ML-r2SCAN meta-GGA gives the a-SiO2/a-HfO2 interface with Rb–Te oxide interlayer (cation ratio 50:50) (remark: a learned potential made the glass; this method failed a lab check; the HfO2 is largely crystalline) a gate threshold voltage shift of -1.433 V.